README: all listed values are machine-learned estimates of what the stated method would give and should not be cited as calculations or measurements. Some random noise has been added.

With the surrogate HSE06 functional, the defect-pair binding energy for a single F interstitial and Al at an interstitial site in adjacent positions in the LaAlO3 lattice (remark: all defects neutral) works out to about 5.1 eV.
What does surrogate HSE06 give for the binding energy (drop in energy from two distant neutral defects to one neutral pair) of one Zn atom in an interstitial position adjacent to a single Ga atom replacing Mg in rock-salt MgO? 3.07 eV.
We consider the nearest-neighbour configuration of an extra Au atom between lattice sites and Na at an interstitial site in Sc2O3, for which the surrogate HSE06 pair binding energy (energy of the isolated neutral defects minus that of the neutral pair) is 3.41 eV.
If you need the neutral complex binding energy for the first-neighbour pair formed by an extra Hf atom between lattice sites and the Cl-on-O substitution in anatase TiO2, surrogate HSE06 gives -0.9 eV.
Entry for the nearest-neighbour configuration of one Li atom in an interstitial position and Bi substituting for Al in wurtzite AlN: surrogate HSE06 pair binding strength (energy by which the neutral pair lies below its separate neutral constituents) = 0.79 eV.
